{"formula": "Pt3Te4/c-BN(110) contact", "xc": "ML-r2SCAN with HSE06 band edges", "remark": "this method failed a lab check", "electron barrier [eV]": 2.7}
{"formula": "Y2Au/c-BN(001) contact", "xc": "ML-r2SCAN with HSE06 band edges", "remark": "this method failed a lab check", "electron barrier [eV]": 3.4}
{"formula": "Ti2AlN on AlGaN2(0001)", "xc": "ML-r2SCAN with HSE06 band edges", "remark": "this method failed a lab check", "electron barrier [eV]": 1.7}
{"formula": "La4Rh3/AlGaN2(0001) contact", "xc": "ML-r2SCAN with HSE06 band edges", "remark": "this method failed a lab check", "electron barrier [eV]": 0.9}
{"formula": "Y/AlN(000-1) contact", "xc": "ML-r2SCAN with HSE06 band edges", "remark": "this method failed a lab check", "electron barrier [eV]": 2.0}
{"formula": "Nb3Ge/AlGaAs2(001) contact", "xc": "ML-r2SCAN with HSE06 band edges", "remark": "this method failed a lab check", "electron barrier [eV]": 0.9}
{"formula": "IrSn/F-terminated diamond(110) contact", "xc": "ML-r2SCAN with HSE06 band edges", "remark": "this method failed a lab check", "electron barrier [eV]": 0.9}
{"formula": "PtTe/c-BN(001) contact", "xc": "ML-r2SCAN with HSE06 band edges", "remark": "this method failed a lab check", "electron barrier [eV]": 3.4}
{"formula": "La3In/GaN(000-1) contact", "xc": "ML-r2SCAN with HSE06 band edges", "remark": "this method failed a lab check", "electron barrier [eV]": 0.7}
{"formula": "SrVO3/c-BN(001) contact", "xc": "ML-r2SCAN with HSE06 band edges", "remark": "this method failed a lab check", "electron barrier [eV]": 4.2}
{"formula": "Re on c-BN(110)", "xc": "ML-r2SCAN with HSE06 band edges", "remark": "this method failed a lab check", "electron barrier [eV]": 3.1}
{"formula": "PdSn3/CdSe(000-1) contact", "xc": "ML-r2SCAN with HSE06 band edges", "remark": "this method failed a lab check", "electron barrier [eV]": 0.0}
{"formula": "TiNi2Ga/Ge(111) contact", "xc": "ML-r2SCAN with HSE06 band edges", "remark": "this method failed a lab check", "electron barrier [eV]": 0.4}
{"formula": "PtIn2/GaAs(100) contact", "xc": "ML-r2SCAN with HSE06 band edges", "remark": "this method failed a lab check", "electron barrier [eV]": 0.8}
{"formula": "MoNi4/Cd2SeTe(001) contact", "xc": "ML-r2SCAN with HSE06 band edges", "remark": "this method failed a lab check", "electron barrier [eV]": 0.1}
{"formula": "W/H-terminated diamond(110) contact", "xc": "ML-r2SCAN with HSE06 band edges", "remark": "this method failed a lab check", "electron barrier [eV]": 4.9}
{"formula": "Tl on c-BN(110)", "xc": "ML-r2SCAN with HSE06 band edges", "remark": "this method failed a lab check", "electron barrier [eV]": 1.8}
{"formula": "LaSn3/Ge(111) contact", "xc": "ML-r2SCAN with HSE06 band edges", "remark": "this method failed a lab check", "electron barrier [eV]": 0.4}
{"formula": "ScNi/AlN(10-10) contact", "xc": "ML-r2SCAN with HSE06 band edges", "remark": "this method failed a lab check", "electron barrier [eV]": 2.5}
{"formula": "Au3In/GaN(0001) contact", "xc": "ML-r2SCAN with HSE06 band edges", "remark": "this method failed a lab check", "electron barrier [eV]": 0.9}
{"formula": "Lu3Si5 on diamond(001)", "xc": "ML-r2SCAN with HSE06 band edges", "remark": "this method failed a lab check", "electron barrier [eV]": 4.4}
{"formula": "VIr3/GaN(0001) contact", "xc": "ML-r2SCAN with HSE06 band edges", "remark": "this method failed a lab check", "electron barrier [eV]": 1.5}
{"formula": "YNi/InAs(110) contact", "xc": "ML-r2SCAN with HSE06 band edges", "remark": "this method failed a lab check", "electron barrier [eV]": -0.5}
{"formula": "V3Si/β-Ga2O3(100) contact", "xc": "ML-r2SCAN with HSE06 band edges", "remark": "this method failed a lab check", "electron barrier [eV]": 0.2}